Machine-learning estimates for real and hypothetical materials (not simulated directly)

Q: What does ML-r2SCAN give for Ba2ZnTaO6 (space group Fm-3m, cubic)?
A: The shear modulus of elasticity is 60 GPa.

Task: estimate the ML-r2SCAN+rVV10 result for the TaSiP (101) surface (space group P4/nmm, tetragonal).
Answer: work function φ 5.12 eV

Task: estimate the ML-r2SCAN result for La4RuRh2 (space group C2/m, monoclinic).
Answer: bulk elastic modulus 55 GPa

Q: What does ML-r2SCAN+rVV10 give for Pnma BeAl2O4(100) on Pca21 ZrO2(110) (remark: this method failed a lab check)?
A: The ideal work of separation is 2.67 J/m^2.

Q: What does ML-r2SCAN, without spin-orbit coupling, over all directions give for Rb2Te3 (space group Cmc2_1, orthorhombic)?
A: The CBM effective mass is 0.34 m_0.

Task: estimate the ML-HSE06 + SOC result for AlSb/In0.5625Al0.1875Ga0.25As0.8125Sb0.1875 on InP(001) (remark: this method failed a lab check).
Answer: conduction band offset (In0.5625Al0.1875Ga0.25As0.8125Sb0.1875 relative to AlSb) -0.68 eV

Q: What does ML-r2SCAN give for the amorphous SiO2/HfO2 interface with 10.9×10¹⁴ thulium atoms per cm² added as an oxide layer (remark: a learned potential made the glass; this method failed a lab check; the HfO2 is largely crystalline)?
A: The ΔVt is -0.244 V.

Q: What does ML-r2SCAN+rVV10 give for 2L-YOBr (remark: this method failed a lab check)?
A: The W_sep is 0.242 J/m^2.

Q: What does ML-r2SCAN give for the (110) surface plane of barium orthotitanate (Ba2TiO4) (space group Pnma, orthorhombic) (from the bulk band edges)?
A: The valence band maximum below the vacuum level is 5.92 eV.

Q: What does an ML model of a learned potential give for a-SiTaLaOxNy (Si:Ta:La = 49:31:20, O:N = 61:39)?
A: The density is 5.44 g/cm³.

Q: What does ML-r2SCAN+rVV10 give for the Sc(0001)–TiS3 monolayer interface?
A: The unrelaxed work of adhesion is 6.59 J/m^2.

Task: estimate the ML-r2SCAN result for a dilute Ni solute in Ga (space group I4/mmm).
Answer: solution energy E_sol (elemental solute reference) -0.14 eV

Task: estimate the ML-HSE06 + SOC result for the InAs/CdMgSe (Cd fraction 0.625) interface, strained to InP (001) (remark: this method failed a lab check).
Answer: valence band offset (InAs relative to Cd0.625Mg0.375Se) 1.20 eV

Q: What does an ML model of a learned potential give for amorphous Si55Al45 oxynitride with 36% N?
A: The density is 2.78 g/cm³.

Task: estimate the ML-r2SCAN result for NaScTe2 (space group R-3m).
Answer: ion-clamped dielectric constant (r²SCAN) 7.66

Task: estimate the ML-r2SCAN result for a neutral O vacancy in BaCa2ZnO4 (space group Cmcm) (O-rich).
Answer: formation energy E_f 5.19 eV

Q: What does ML-r2SCAN give for the (001) surface of CsAl3Sb2Te2 (space group C2/c)?
A: The surface energy is 0.28 J/m^2.

Task: estimate the ML model of the study of a defect (r2SCAN, against HSE06's band edges) result for interstitial Fe in InGa2AlO6 (space group C2/c) (remark: further charges may be stable).
Answer: ΔEf of the defect at midgap under optimal growth conditions for its formation 0.91 eV

Task: estimate the ML-r2SCAN result for a neutral Sr vacancy defect in Sr2Rh3Sn5 (space group Cmc2_1, orthorhombic) (strontium chemical potential at its upper limit).
Answer: formation energy E_f 2.74 eV

Task: estimate the ML-r2SCAN, quasi-harmonic to first order result for Ba2Y3Sc9Ni6Se20 (space group P-6m2).
Answer: mean linear thermal expansion coefficient at 300 K from r2SCAN 13.1 ppm/K

Task: estimate the ML-r2SCAN with HSE06 band edges result for the Hf2Cu/Si(111) metal-semiconductor junction, with segregated Bi (remark: this method failed a lab check).
Answer: n-type Schottky barrier height 0.30 eV

Task: estimate the ML-r2SCAN+rVV10 with HSE06 band edges result for rhombohedral SrSn2As2(0001) on cubic CaS(100) (remark: this method failed a lab check).
Answer: n-type Schottky barrier height 1.55 eV

Q: What does ML-r2SCAN with HSE06's shift give for a-HfSiZrOxNy (Hf:Si:Zr = 57:29:14, O:N = 88:12) (remark: a learned potential made the glass; this method failed a lab check)?
A: The estimated band gap energy by the Tauc method is 4.47 eV.

Q: What does ML-r2SCAN give for CuTlCr4S8 (space group F-43m, cubic) (temp. 300 K)?
A: The isotopically pure lattice thermal conductivity is 7.5 W/mK.

Q: What does ML-r2SCAN+rVV10 give for bcc V(100)/orthorhombic CaZrO3(010) (remark: this method failed a lab check)?
A: The ideal work of separation is 2.59 J/m^2.

Task: estimate the ML-HSE06 result for (O2)IrF5 (space group Cmmm, orthorhombic).
Answer: electronic part of the relative permittivity (εel) 3.33

Task: estimate the ML-HSE06 + SOC result for Al0.125Ga0.875As0.5625Sb0.4375/InAs0.125P0.875 on InAs(001) (remark: this method failed a lab check).
Answer: valence band offset (Al0.125Ga0.875As0.5625Sb0.4375 relative to InAs0.125P0.875) 0.61 eV

Task: estimate the ML-r2SCAN+rVV10 with HSE06 band edges result for the tetragonal BaTe3(001)/ferroelectric orthorhombic HfO2(100) heterojunction.
Answer: valence band offset (BaTe3 relative to HfO2) 2.42 eV

Task: estimate the ML-HSE06 result for Cs2PbPuSe4 (space group P2/m, monoclinic).
Answer: estimated energy band gap 0.82 eV

Q: What does ML-r2SCAN give for amorphous SiO2/HfO2 with an oxide layer of 50% Be and 50% Ti (remark: a learned potential made the glass; this method failed a lab check; the HfO2 is largely crystalline)?
A: The ΔVt is 0.030 V.

Task: estimate the ML-HSE06 result for C at the As position in Cs3TlAs2 (space group Ibam, orthorhombic) (remark: further charges may be stable).
Answer: E(+/0) - E_VBM 0.49 eV

Q: What does ML-r2SCAN+rVV10 give for C14H15Br2NS (space group P-1)?
A: The mh* is 8.5 m_0.